Estimated by a model fitted to DFT

When P6$_{3}$mc MoN(10$\bar{1}$1)/Fm$\bar{3}$m Ag(111) is calculated with surrogate r2SCAN+rVV10, the ideal work of separation is 2.1 J m⁻².